Ca1 Mo1 O4 in P2/c by ML-r²SCANh => mean atomic volume 12.6 A^3/atom
FeVW2O6 in Pbca by ML-r²SCAN+U => mean atomic volume 11.1 A^3/atom
Cu1 Ge3 Ni2 in C222₁ by ML-r2SCAN => mean atomic volume 13.6 A^3/atom
Ag7 Bi8 Br48 Cs16 Ni1 in I4/m by ML-HSEsol => mean atomic volume 34.6 A^3/atom